# Machine-learning estimates for known or invented materials (not simulated directly)

Task: estimate the ML-r²SCAN with HSE06 band edges result for Co on Al's site in GaAlAs2 in R3m (in the growth that favours it most) (remark: further charges may be stable).
Answer: E$_{form}$ (E$_F$ at midgap) 1.12 eV

Q: What does an ML model of the study of a defect (r²SCAN, against HSE06's band edges) give for a Cu interstitial defect in MgGeO$_3$ (magnesium metagermanate) in Pbcn, No. 60 (remark: further charges may be stable)?
A: The defect formation energy for a midgap Fermi level, minimized over the allowed atomic chemical potentials is 1.83 eV.

Q: What does ML-r²SCAN with HSE06 band edges give for Cd at the Al position in Al$_4$O$_{15}$Sr$_6$Y$_2$ in C2, No. 5 (in the growth environment that most promotes this defect) (remark: further charges may be stable)?
A: The E$_{form}$ (E$_F$ at midgap) is 1.03 eV.

Q: What does an ML model of the study of a defect (r²SCAN, against HSE06's band edges) give for F at the O position in Sr$_2$TiO$_4$ (distrontium titanate) in I4/mmm, No. 139 (remark: further charges may be stable)?
A: The defect formation energy for a midgap Fermi level, minimized over the allowed atomic chemical potentials is -1.97 eV.

Task: estimate the ML model of the study of a defect (r²SCAN, against HSE06's band edges) result for Mn at the Zn position in Cu$_2$Se$_2$SnTe$_2$Zn in C2, No. 5 (remark: further charges may be stable).
Answer: defect formation energy for a midgap Fermi level, minimized over the allowed atomic chemical potentials 0.04 eV

Q: What does ML-r²SCAN+rVV10 with HSE06 band edges give for S on Se's site in Mg2TeSe in P3m1 (in the growth that favours it most) (remark: further charges may be stable)?
A: The E$_{form}$ (E$_F$ at midgap) is 0.25 eV.

Q: What does an ML model of the study of a defect (r²SCAN, against HSE06's band edges) give for a H interstitial defect in CuInSe$_2$ (copper indium selenide) in I$\bar{4}$2d, No. 122 (remark: further charges may be stable)?
A: The defect formation energy for a midgap Fermi level, minimized over the allowed atomic chemical potentials is 1.47 eV.

Q: What does ML-r²SCAN+rVV10 with HSE06 band edges give for a vacant Te site in zinc-blende ZnTe (in the growth environment that most promotes this defect) (remark: further charges may be stable)?
A: The E$_{form}$ (E$_F$ at midgap) is 2.53 eV.

Task: estimate the ML-r²SCAN+rVV10 with HSE06 band edges result for Co at the Cu position in stannite CdCu$_2$SnTe$_4$ (in the growth environment that most promotes this defect) (remark: further charges may be stable).
Answer: E$_{form}$ (E$_F$ at midgap) 0.58 eV

Q: What does ML-r²SCAN with HSE06 band edges give for Se on the S site in Ag$_2$In$_2$SSe$_3$ in C2, No. 5 (in the growth environment that most promotes this defect) (remark: further charges may be stable)?
A: The E$_{form}$ (E$_F$ at midgap) is -0.07 eV.

Task: estimate the ML model of the study of a defect (r²SCAN, against HSE06's band edges) result for interstitial H in BeZnSi2As4 in I-4 (remark: further charges may be stable).
Answer: defect formation energy for a midgap Fermi level, minimized over the allowed atomic chemical potentials 1.97 eV

Q: What does an ML model of the study of a defect (r²SCAN, against HSE06's band edges) give for interstitial H in Al6Ge5 in R-3c (remark: further charges may be stable)?
A: The defect formation energy for a midgap Fermi level, minimized over the allowed atomic chemical potentials is 1.39 eV.

Q: What does an ML model of the study of a defect (r²SCAN+rVV10, against HSE06's band edges, with one trapped carrier's self-interaction removed) give for N at the S position in SiS$_2$ (silicon(IV) sulfide) in P$\bar{3}$m1, No. 164 (remark: further charges may be stable)?
A: The defect formation energy for a midgap Fermi level, minimized over the allowed atomic chemical potentials is 2.46 eV.

Q: What does an ML model of the study of a defect (r²SCAN, against HSE06's band edges, with one trapped carrier's self-interaction removed) give for As on S's site in Be3SeS2 in Cmc21 (remark: further charges may be stable)?
A: The defect formation energy for a midgap Fermi level, minimized over the allowed atomic chemical potentials is 0.45 eV.

Task: estimate the ML-r²SCAN with HSE06 band edges result for N on Te's site in RhGeTe in Pbca (in the growth that favours it most) (remark: further charges may be stable).
Answer: E$_{form}$ (E$_F$ at midgap) 4.94 eV

Task: estimate the ML model of the study of a defect (r²SCAN, against HSE06's band edges) result for a Co interstitial defect in NbON (niobium(V) oxynitride) in P2$_1$/c, No. 14 (remark: further charges may be stable).
Answer: defect formation energy for a midgap Fermi level, minimized over the allowed atomic chemical potentials 1.45 eV

Q: What does ML-r²SCAN+rVV10 with HSE06 band edges give for a native Se interstitial in Mg$_3$Se$_2$Te in Cc, No. 9 (in the growth environment that most promotes this defect) (remark: further charges may be stable)?
A: The E$_{form}$ (E$_F$ at midgap) is 2.31 eV.

Q: What does an ML model of the study of a defect (r²SCAN+rVV10, against HSE06's band edges, with one trapped carrier's self-interaction removed) give for Sn on Al's site in AlPoAt in Pnma (remark: further charges may be stable)?
A: The defect formation energy for a midgap Fermi level, minimized over the allowed atomic chemical potentials is 0.94 eV.

Task: estimate the ML-r²SCAN+rVV10 with HSE06 band edges result for Sb on Sn's site in CdSnP2 in I-42d (in the growth that favours it most) (remark: further charges may be stable).
Answer: E$_{form}$ (E$_F$ at midgap) 0.81 eV

Q: What does an ML model of the study of a defect (r²SCAN, against HSE06's band edges) give for a H interstitial defect in ZnGeO$_3$ (zinc metagermanate) in R3c, No. 161 (remark: further charges may be stable)?
A: The defect formation energy for a midgap Fermi level, minimized over the allowed atomic chemical potentials is 0.24 eV.

Q: What does ML-r²SCAN with HSE06 band edges give for interstitial Zn in Zn4Se3S in I-42m (in the growth that favours it most) (remark: further charges may be stable)?
A: The E$_{form}$ (E$_F$ at midgap) is 1.84 eV.

Task: estimate the ML-r²SCAN with HSE06 band edges result for a native Y interstitial in BiS$_6$Y$_3$ in R3, No. 146 (in the growth environment that most promotes this defect) (remark: further charges may be stable).
Answer: E$_{form}$ (E$_F$ at midgap) 1.95 eV

Q: What does ML-r²SCAN+rVV10 with HSE06 band edges give for Al at the Si position in Ba$_2$Se$_4$Si in P2$_1$/m, No. 11 (in the growth environment that most promotes this defect) (remark: further charges may be stable)?
A: The E$_{form}$ (E$_F$ at midgap) is -0.42 eV.

Task: estimate the ML-r²SCAN with HSE06 band edges result for La on the Ga site in AlGaLa$_2$O$_6$ in P2$_1$/c, No. 14 (in the growth environment that most promotes this defect) (remark: further charges may be stable).
Answer: E$_{form}$ (E$_F$ at midgap) 4.34 eV